{"formula": "Bi3FO4", "sg": "P2/c", "xc": "ML-r2SCAN", "hole mass [m_e]": 2.66}
{"formula": "GdSn2TaV8O28", "sg": "Pc", "xc": "ML-r2SCAN", "hole mass [m_e]": 11.1}
{"formula": "SbPSeS2", "sg": "P21/c", "xc": "ML-r2SCAN", "hole mass [m_e]": 1.33}
{"formula": "Rb2NOF5", "sg": "I4mm", "xc": "ML-r2SCAN", "hole mass [m_e]": 10.2}
{"formula": "F2Hf3N6Ti2", "sg": "R-3m", "xc": "ML-r2SCAN+rVV10", "hole mass [m_e]": 0.68}
{"formula": "GdO4Rb2Sc", "sg": "P2/c", "xc": "ML-r2SCAN+rVV10", "hole mass [m_e]": 3.00}
{"formula": "Ac2MgO6Sn", "sg": "P21/c", "xc": "ML-r2SCAN", "hole mass [m_e]": 2.47}
{"formula": "SrSeF6", "sg": "R-3m", "xc": "ML-r2SCAN", "hole mass [m_e]": 1.94}
{"formula": "BaPbS4Si", "sg": "P21/m", "xc": "ML-r2SCAN+rVV10", "hole mass [m_e]": 1.34}
{"formula": "C44H22F4O4", "sg": "P-1", "xc": "ML-r2SCAN+rVV10", "hole mass [m_e]": 5.9}
{"formula": "MoNaO7P2", "sg": "P21/c", "xc": "ML-r2SCAN+U", "hole mass [m_e]": 10.8}
{"formula": "CaO4Rb2Zn2", "sg": "C2/m", "xc": "ML-r2SCAN", "hole mass [m_e]": 3.4}
{"formula": "BaBeNb8O24Sr2", "sg": "R3", "xc": "ML-r2SCAN", "hole mass [m_e]": 5.5}
{"formula": "Ba2Al2Se5", "sg": "I-42m", "xc": "ML-r2SCAN", "hole mass [m_e]": 1.37}
{"formula": "CdMgOTe", "sg": "P-1", "xc": "ML-HSE06 with spin-orbit coupling where it matters, averaged at 300 K", "mean hole mass in HSE06 [mₑ]": 0.51}
{"formula": "O6Sc3Y", "sg": "P1", "xc": "ML-r2SCAN", "hole mass [m_e]": 4.3}
{"formula": "F2FeN2NaO6", "sg": "P21/c", "xc": "ML-r2SCAN+U", "hole mass [m_e]": 15.6}
{"formula": "C17H16N4Se2", "sg": "P-1", "xc": "ML-r2SCAN+rVV10", "hole mass [m_e]": 7.2}
{"formula": "Sr2CoAsO6", "sg": "C2/m", "xc": "ML-r2SCAN+U", "hole mass [m_e]": 2.28}
{"formula": "Cl4H12N2PtSi12", "sg": "P-3m1", "xc": "ML-r2SCAN+rVV10", "hole mass [m_e]": 1.52}
{"formula": "Sr5Mn5O13", "sg": "P1", "xc": "ML-r2SCAN+rVV10", "hole mass [m_e]": 6.9}
{"formula": "CaHfN2", "sg": "R-3m", "xc": "ML-r2SCAN", "hole mass [m_e]": 0.52}
{"formula": "KBrF2", "sg": "R-3m", "xc": "ML-r2SCAN", "hole mass [m_e]": 4.1}
{"formula": "Al3Cs3OSe5", "sg": "P-1", "xc": "ML-r2SCAN", "hole mass [m_e]": 5.1}